Q: What does ML-r2SCAN+rVV10 give for the (1 0 0) surface plane of Sn$_{2}$GeS$_{4}$ in P2$_{1}$2$_{1}$2$_{1}$?
A: The ionization potential (IP) is 5.6 eV.

Task: estimate the ML-r2SCAN+U result for the (1 0 0) surface plane of Ca$_{2}$NiCrO$_{6}$ in I4/m.
Answer: ionization potential (IP) 6.1 eV

Task: estimate the ML-r2SCAN+rVV10 result for the (11$\bar{2}$0) surface plane of Li$_{4}$Al$_{3}$NbO$_{8}$ in P3m1.
Answer: ionization potential (IP) 3.1 eV

Task: estimate the ML-r2SCAN result for the (20-25) surface of TlGaO2 in R-3m.
Answer: ionization potential (IP) 4.6 eV

Q: What does ML-r2SCAN give for the (1 1 $\bar{1}$) surface plane of Eu$_{3}$Ga$_{2}$S$_{2}$I$_{4}$ in C2/m?
A: The ionization potential (IP) is 3.3 eV.

Task: estimate the ML-r2SCAN+rVV10 result for the (0 1 0) surface plane of sodium chloride in Cmcm.
Answer: ionization potential (IP) 7.0 eV

Q: What does ML-r2SCAN give for the (0001) surface plane of Ba$_{5}$Sr$_{5}$Pb$_{2}$O$_{12}$ in P6$_{3}$/m?
A: The ionization potential (IP) is 3.1 eV.

Q: What does ML-r2SCAN give for the (1 0 $\bar{1}$) surface plane of Ba$_{2}$NpZrO$_{6}$ in C2/m?
A: The ionization potential (IP) is 3.0 eV.

Task: estimate the ML-r2SCAN+rVV10 result for the (0001) surface plane of Tl$_{4}$Ge$_{8}$S$_{3}$ in P$\bar{3}$m1.
Answer: ionization potential (IP) 3.8 eV

Task: estimate the ML-r2SCAN+rVV10 result for the (1 0 $\bar{3}$) surface plane of MgBe$_{4}$Se$_{5}$ in C2.
Answer: ionization potential (IP) 6.3 eV

Q: What does ML-r2SCAN give for the (1 0 0) surface plane of HgBeGa$_{2}$N$_{4}$ in I$\bar{4}$?
A: The ionization potential (IP) is 5.1 eV.

Q: What does ML-r2SCAN give for the (1 1 1) surface plane of NaYSnO$_{4}$ in Pnma?
A: The ionization potential (IP) is 5.4 eV.

Q: What does ML-r2SCAN give for the (2 0 1) surface plane of BaAu$_{2}$SnS$_{4}$ in C222$_{1}$?
A: The ionization potential (IP) is 5.7 eV.

Q: What does ML-r2SCAN give for the (0 1 0) surface plane of SrZnGeO$_{4}$ in P2$_{1}$2$_{1}$2$_{1}$?
A: The ionization potential (IP) is 6.1 eV.

Q: What does ML-r2SCAN give for the (1 1 $\bar{1}$) surface plane of MgHgF$_{4}$ in P2$_{1}$/c?
A: The ionization potential (IP) is 8.3 eV.

Q: What does ML-r2SCAN give for the (01-12) surface of NaLaTe2 in R-3m?
A: The ionization potential (IP) is 5.2 eV.

Task: estimate the ML-r2SCAN+rVV10 result for the (0 0 1) surface plane of Cs$_{2}$MoO$_{2}$S$_{2}$ in P2$_{1}$/c.
Answer: ionization potential (IP) 5.2 eV

Q: What does ML-r2SCAN give for the (1 0 2) surface plane of Sc$_{2}$Ti$_{4}$ZnNi$_{3}$Sb$_{2}$O$_{20}$ in Pbcm?
A: The ionization potential (IP) is 6.1 eV.

Q: What does ML-r2SCAN give for the (10-10) surface of Rb2GdInO4 in P-3m1?
A: The ionization potential (IP) is 3.4 eV.

Task: estimate the ML-r2SCAN result for a Ba2CoMoO6(111) slab in Fm-3m.
Answer: ionization potential (IP) 3.5 eV

Q: What does ML-r2SCAN+rVV10 give for the (001) surface of Lu2AgSnRhS7 in P212121?
A: The ionization potential (IP) is 5.8 eV.

Task: estimate the ML-r2SCAN result for the (110) surface of BeF2 in P42/mnm.
Answer: ionization potential (IP) 10.0 eV

Q: What does ML-r2SCAN+rVV10 give for the (1 0 $\bar{2}$) surface plane of K$_{5}$AgPb$_{3}$I$_{12}$ in Pm?
A: The ionization potential (IP) is 5.8 eV.

Q: What does ML-r2SCAN give for the (1 0 1) surface plane of Li$_{3}$Mn$_{2}$PaSe$_{6}$ in C2/m?
A: The ionization potential (IP) is 5.1 eV.

Task: estimate the ML-r2SCAN result for the (101) surface of KAs2 in P212121.
Answer: ionization potential (IP) 3.2 eV

Task: estimate the ML-r2SCAN result for the (1 1 0) surface plane of Ba$_{2}$PdC$_{4}$ in I4/mmm.
Answer: ionization potential (IP) 3.6 eV

Task: estimate the ML-r2SCAN+rVV10 result for the (10$\bar{1}$0) surface plane of scandium tellurite in P6$_{3}$/m.
Answer: ionization potential (IP) 6.8 eV

Q: What does ML-r2SCAN+rVV10 give for the (1 1 $\bar{1}$) surface plane of zinc pyroarsenate in C2/m?
A: The ionization potential (IP) is 8.1 eV.

Task: estimate the ML-r2SCAN+rVV10 result for the (1 0 0) surface plane of beryllium polonide in F$\bar{4}$3m.
Answer: ionization potential (IP) 5.0 eV

Q: What does ML-r2SCAN+rVV10 give for the (1 1 $\bar{2}$) surface plane of AlSb$_{2}$O$_{6}$F·2H$_{2}$O in C2/m?
A: The ionization potential (IP) is 7.5 eV.

Q: What does ML-r2SCAN+rVV10 give for the (201) surface of KMg4Te4I in P213?
A: The ionization potential (IP) is 5.3 eV.

Task: estimate the ML-PBEsol result for the (0 1 0) surface plane of FeY$_{3}$Hf$_{2}$Ta$_{2}$N$_{10}$ in Pm.
Answer: ionization potential (IP) 3.9 eV